These calculated values have been blurred a little, so none is exact.

With approximate HSE06, the change in band lineup (In₀.₅Ga₀.₅P minus GaAs) for boron substituted for gallium or indium at the interface between In₀.₅Ga₀.₅P and the GaAs(001) substrate (1.56·10¹⁴ at./cm²) is 0.0 eV.
The approximate HSE06 number for the E_b (neutral defects, positive means attraction) of B on Ga's site next to C on N's site in wurtzite GaN (P63mc) is 0.50 eV.
For the interface between Bi₃W and a-Al₂O₃ (remark: a learned potential made the glass), the approximate r2SCAN work of adhesion W_ad for rigid separation is about 0.2 J m⁻².
For the Pt(S) alloy at 850 K, we find the approximate r2SCAN ΔE_seg (deepest site) to be -1.59 eV.
Modelling a hexagonal BaAgP(0001)/cubic GaAs(111)B stack with approximate r2SCAN+rVV10 with HSE06 band edges, one finds that the valence band offset (BaAgP relative to GaAs) is 0.39 eV.
